Surrogate-model predictions for possibly hypothetical materials.

| Crystal | Space group | Method | Resistivity–mean free path product (ρλ) [×10⁻¹⁶ Ω m²] |
|---|---|---|---|
| Hf6Pt7N16 | C2 | ML-DFT (r2SCAN) | 58.4 |
| ThZr3Al3Fe | P-3m1 | ML-DFT (r2SCAN) | 23.2 |
| Zr3TiNb2Mo8 | Pc | ML-DFT (r2SCAN) | 11.4 |
| Pd8SiSb2 | C2/m | ML-DFT (r2SCAN) | 16.9 |
| Ti3NiRh3Se10 | C2/m | ML-r2SCAN+rVV10 | 46.7 |
| MgHfNi4Ga2 | P6/mmm | ML-DFT (r2SCAN) | 10.9 |
| Li2NiSi | F-43m | ML-DFT (r2SCAN) | 7.8 |
| Ca2Ru | P-62m | ML-DFT (r2SCAN) | 25.7 |
| Ba16La8Tl2Zn4Pb3 | P1 | ML-DFT (r2SCAN) | 97 |
| TaCoAu | P21/m | ML-DFT (r2SCAN) | 28.0 |
| Sc6C2PSe3 | C2/m | ML-DFT (r2SCAN) | 29.2 |
| CaMgAl4 | Immm | ML-DFT (r2SCAN) | 14.5 |
| Ca3AgAu2 | P4/mmm | ML-DFT (r2SCAN) | 9.6 |
| La18Al3Ni3Ir10Au2 | R3 | ML-DFT (r2SCAN) | 39.3 |
| Ca2Rh5Ga4 | Fmmm | ML-DFT (r2SCAN) | 20.1 |
| Y2MgPt2 | P21/c | ML-DFT (r2SCAN) | 20.6 |